Lu3Si5 on InAlP2(110) / ML-r2SCAN meta-GGA / specific interfacial energy: -0.06 J m-2
Nb3Ga2 contact on gallium nitride (0001) / ML-r2SCAN meta-GGA / specific interfacial energy: 1.71 J m-2